Machine-learning estimates, not calculations

When the As_Si–Ge_Si center in c-silicon is calculated with ML-predicted HSE06 hybrid DFT, the binding energy for neutral pair from neutral constituents (positive if bound) is -0.01 eV.

When the Ba_Al–W_Al center in theta-alumina is calculated with estimated HSE06 hybrid DFT, the binding energy for Ba_Al (q = -1) + W_Al (q = +2) → (Ba_Al–W_Al) (q = +1) (positive if bound) is 1.17 eV.

When the Ba_Ga–Mo_Ga center in β-gallium oxide (C2/m, monoclinic) is calculated with surrogate HSE06 hybrid DFT, the binding energy for Ba_Ga (q = 0) + Mo_Ga (q = +3) → (Ba_Ga–Mo_Ga) (q = +3) (positive if bound) is 0.25 eV.

We ran ML-estimated HSE06 hybrid DFT on the B_Ti–La_Sr center in tetragonal strontium titanate (I4/mcm, tetragonal) and found that its binding energy for neutral pair from neutral constituents (positive if bound) is 2.78 eV.

We ran ML-HSE06 hybrid DFT on the Hf_Si–Ni_i center in 4H-silicon carbide and found that its binding energy for EF = Ev + Eg/2 (positive if bound) is 0.39 eV.

We ran ML-predicted HSE06 hybrid DFT on As on Si's site next to P on Si's site in HfSiO4 (I41/amd) and found that its binding energy for EF = Ev + Eg/2 (positive if bound) is -0.38 eV.

When the C_Ge–Sb_Ge center in diamond-cubic germanium is calculated with estimated HSE06 hybrid DFT, the binding energy for C_Ge (q = 0) + Sb_Ge (q = +1) + 2 e⁻ → (C_Ge–Sb_Ge) (q = -1) (positive if bound) is 0.13 eV.

When the Be_La–Re_La center in rhombohedral lanthanum aluminate (R-3c, rhombohedral) is calculated with estimated HSE06 hybrid DFT, the binding energy for Be_La (q = -1) + Re_La (q = -2) → (Be_La–Re_La) (q = -3) (positive if bound) is 0.5 eV.